The room-temperature ML-estimated mean atomic volume of KCaPO4 is 14.3 Å³.